Surrogate-model predictions

formula, theory, remark, work of separation W_sep [J m⁻²]
β-Mo2N(001)/tetragonal TiAl(001), ML-estimated r2SCAN+rVV10, -, 4.43
Pm-3m ScPt3(100) on P-421c Pd4S(001), ML-estimated r2SCAN+rVV10, -, 3.77
rhombohedral LiPb(11-20)/tetragonal BaTe2(112), ML-estimated r2SCAN+rVV10, this method failed a lab check: work of separation, 0.61
cubic TaN(100)/monoclinic Ag2SiS3(001), ML-estimated r2SCAN+rVV10, this method failed a lab check: work of separation, 0.81
rutile RuO2(101)/fcc Au(111), ML-estimated r2SCAN+rVV10, -, 1.02
hexagonal WC(10-10)/rhombohedral RbSmSe2(10-11), ML-estimated r2SCAN+rVV10, this method failed a lab check: work of separation, 0.59
tetragonal Zr2Ni(110)/hexagonal Hf(10-10), ML-estimated r2SCAN+rVV10, -, 3.52
MAX-phase Ti2GaN(0001)/orthorhombic Zr3AlN(001), ML-estimated r2SCAN+rVV10, -, 3.74
monoclinic TaSb2(20-1)/cubic LaS(100), ML-estimated r2SCAN+rVV10, -, 1.47
Al(001) coating on Ta2Si(101), ML-estimated r2SCAN+rVV10, "this method has passed no lab check, and failed one on pairs that react", 3.16
orthorhombic Pt3Ge2(100)/β-PbF2(111), ML-estimated r2SCAN+rVV10, this method failed a lab check: work of separation, 0.72
tetragonal BaHI(001)/trirutile ZnSb2O6(100), ML-estimated r2SCAN+rVV10, -, 0.61
hexagonal ScB2(11-20)/tetragonal SnO(001), ML-estimated r2SCAN+rVV10, this method failed a lab check: work of separation, 0.99
layered LiNbO2(0001)/tetragonal CuGaS2(101), ML-estimated r2SCAN+rVV10, -, 0.71
Pnma Ir2Si(010) on R-3c NdAlO3(11-20), ML-estimated r2SCAN+rVV10, this method failed a lab check: work of separation, 1.62
Cu(001) on WSi2(110) (molybdenum disilicide structure), ML-estimated r2SCAN+rVV10, "this method has passed no lab check, and failed one on pairs that react", 3.44
Im-3m Fe(100) on Pnma Sb2S3(100), ML-estimated r2SCAN+rVV10, this method failed a lab check: work of separation, 1.99
rhombohedral Ni3S2(01-12)/orthorhombic Bi2GeO5(100), ML-estimated r2SCAN+rVV10, this method failed a lab check: work of separation, 1.4
fcc Th(110)/trigonal SiO2(10-10), ML-estimated r2SCAN+rVV10, this method failed a lab check: work of separation, 2.88
cubic TiCoSb(110)/orthorhombic CaSc2O4(001), ML-estimated r2SCAN+rVV10, -, 1.27
orthorhombic IrGe(001)/hexagonal Ru(10-10), ML-estimated r2SCAN+rVV10, -, 4.07
bcc V(110)/A15 Nb3Te(110), ML-estimated r2SCAN+rVV10, -, 4.93
CuZn(110) on TiO2-ended SrTiO3(001) (cubic perovskite structure), ML-estimated r2SCAN+rVV10, this method failed a lab check: a work of adhesion's change between two substrates, 0.93
hexagonal SrAg5(0001)/rhombohedral MgB9N(0001), ML-estimated r2SCAN+rVV10, this method failed a lab check: work of separation, 1.93